The (001) face of Ca<sub>4</sub>PBr<sub>5</sub> (C2/m, No. 12) was studied in ML-r²SCAN+rVV10, where its surface energy equals 0.27 J/m².

Within ML-HSE06+SOC, Ge<sub>0.6875</sub>Si<sub>0.3125</sub>/germanium (substrate: GaAs(001)) (remark: this method failed a lab check) is found to have a hole barrier from the first layer into the second of -0.24 eV.

Within ML-DFT-r2SCAN, Mo alloyed with Al (T = 600 K) is found to have a free energy of segregation to grain boundaries of -0.24 eV.

Within ML-r²SCAN+rVV10, melt-quenched amorphous 48.1Al<sub>2</sub>O<sub>3</sub>-26.7SiO<sub>2</sub>-25.2ZrO<sub>2</sub> (mol%) (remark: a learned potential made the glass) is found to have a Young's modulus of 132 GPa.

Within ML-DFT-HSE06, RbGaSi7P2 (Pm) is found to have a formation energy of -0.16 eV per atom.

Within ML-DFT-HSE06, the (001) surface of Sr2GeSe4 (P21) (from the bulk band edges) is found to have an ionization potential of 4.84 eV.

calcium zirconate/Pb<sub>0.5</sub>Sr<sub>0.5</sub>TiO<sub>3</sub> (substrate: SrGeO<sub>3</sub>(001)) was studied in an ML model of a dielectric-dependent hybrid+SOC (remark: this method failed a lab check), where its hole barrier from the first layer into the second equals -1.49 eV.

Within ML-r²SCAN+rVV10 with HSE06 band edges, the beryllium oxide (10-10) (P6<sub>3</sub>mc)/dysprosium oxide (110) (Ia-3) heterointerface (remark: 4f levels left out) is found to have a valence offset (film less substrate) of -0.81 eV.

Within ML-r²SCAN+rVV10, the (110) surface of W4O5 (P42/nmc) is found to have a surface energy of 1.96 J/m².

NbO(PO<sub>4</sub>) (niobyl phosphate) (Pca2<sub>1</sub>, No. 29) was studied in ML-DFT-r2SCAN, where its hole mass equals 3.6 m_e.

Within ML-DFT-r2SCAN, Ca<sub>2</sub>Lu<sub>2</sub>O<sub>5</sub> (P-1, No. 2) is found to have a predicted band gap of 4.11 eV.

Within ML-DFT-r2SCAN, Ta<sub>5</sub>Mn<sub>6</sub>Al (Immm, No. 71) is found to have a plasma frequency of 3.33 eV.